Ba3SnTeS4 [Cmcm, #63] was studied in ML-r²SCAN+rVV10, where its mean electron mass equals 0.6 electron masses.

NaBr·H2O [Pmma, #51] was studied in ML-r²SCAN+rVV10, where its mean electron mass equals 0.4 electron masses.

Within ML-HSE06 with spin-orbit coupling where it matters, over all directions, Ba2SrTm4NiO10 [Pnma, #62] is found to have a mean electron mass of 3 electron masses.

Within ML-r2SCAN, CsCdAsIr2F17 [R32, #155] is found to have a mean electron mass of 38 electron masses.